Compound, Theory, Remark, E_form [eV atom⁻¹]
melt-quenched amorphous Si₀.₇₉Ta₀.₁₈Mg₀.₀₃O₁.₁₆N₀.₆, ML-r2SCAN, a learned potential made the glass, -2.17
amorphous Al51Sb49 oxide, ML-r2SCAN, a learned potential made the glass, -2.41
melt-quenched amorphous S₃₇Ge₃₃As₃₀, ML-r2SCAN+D3, a learned potential made the glass, -0.07
amorphous Ge34Ga8Si9S28Te21, ML-r2SCAN+D3, a learned potential made the glass, -0.17
amorphous As8Sb6Se86, ML-r2SCAN+D3, a learned potential made the glass, 0.05
melt-quenched amorphous As₈₄Si₉Sb₇, ML-r2SCAN+D3, a learned potential made the glass, -0.01
melt-quenched amorphous S₃₇As₂₅Sb₂₃Ge₁₅, ML-r2SCAN+D3, a learned potential made the glass, -0.07
melt-quenched amorphous Te₅₅Si₃₆Sb₉, ML-r2SCAN+D3, a learned potential made the glass, 0.01
amorphous Si51Mg42Ti7 oxynitride with 38% N, ML-r2SCAN, a learned potential made the glass, -2.20
amorphous Si58La42 oxide, ML-r2SCAN, a learned potential made the glass, -3.29
melt-quenched amorphous Se₄₀Ge₃₁As₂₉, ML-r2SCAN+D3, a learned potential made the glass, -0.06
melt-quenched amorphous SiO₂-SrO-Y₂O₃ (molar ratio 79.6:15.7:4.7), ML-r2SCAN, a learned potential made the glass, -3.07
melt-quenched amorphous SiO₂-Ta₂O₅-La₂O₃-TiO₂ (molar ratio 46.9:20.7:17.2:15.2), ML-r2SCAN, a learned potential made the glass, -3.16
melt-quenched amorphous Se₅₂Sb₂₂Ga₁₉S₇, ML-r2SCAN+D3, a learned potential made the glass, -0.38
melt-quenched amorphous S₅₀As₃₉Sb₁₁, ML-r2SCAN+D3, a learned potential made the glass, -0.06
melt-quenched amorphous Te₃₁As₂₉Si₁₇Ga₁₅Se₈, ML-r2SCAN+D3, a learned potential made the glass, -0.09
amorphous Si89Ti11 oxynitride with 36% N, ML-r2SCAN, a learned potential made the glass, -2.17
melt-quenched amorphous Se₈₆Ga₉As₅, ML-r2SCAN+D3, a learned potential made the glass, -0.06
amorphous Si21Ge5Se54S20, ML-r2SCAN+D3, a learned potential made the glass, -0.33
melt-quenched amorphous Sb₃₂As₂₄S₂₂Te₁₄Ga₈, ML-r2SCAN+D3, a learned potential made the glass, -0.10
melt-quenched amorphous S₈₁Si₁₂Ga₇, ML-r2SCAN+D3, a learned potential made the glass, -0.27
melt-quenched amorphous Se₃₉Ge₃₂As₂₁Sb₈, ML-r2SCAN+D3, a learned potential made the glass, -0.05
melt-quenched amorphous Si₅₄Te₄₆, ML-r2SCAN+D3, a learned potential made the glass, 0.01
melt-quenched amorphous Al₂O₃-SiO₂-TiO₂ (molar ratio 31.6:39.5:28.9), ML-r2SCAN, a learned potential made the glass, -3.05